Approximate values from a learned model for materials that may not exist:

Compound; Space group; Method; Result
Ba₂Al₃Ga₂Ni₂RhBr₂; Cmm2, no. 35; ML-r²SCAN; ε_2 at 2 eV excluding the intraband (Drude) term 13
V2Ni6P3O18; R3; ML-r2SCAN+U; energy separation to the next conduction band of the same spin 0.0 eV